Output of a DFT surrogate for possibly hypothetical materials (not simulated directly):

Q: What does ML-HSE06+D3 give for rhombohedral Sc2SrS4 (R-3m)?
A: The estimated energy band gap is 2.39 eV.

Q: What does ML-HSE06 with spin-orbit coupling give for NH4SmHP3O10 (P-1) (remark: 4f levels left out)?
A: The estimated energy band gap is 7.51 eV.

Q: What does ML-HSE06 hybrid DFT give for tetragonal TaOCl2Br (P4_2/mnm)?
A: The estimated energy band gap is 3.52 eV.

Q: What does ML-HSE06 hybrid DFT give for tetragonal Nb2Na10Se9S3 (P-42_1m)?
A: The estimated energy band gap is 2.35 eV.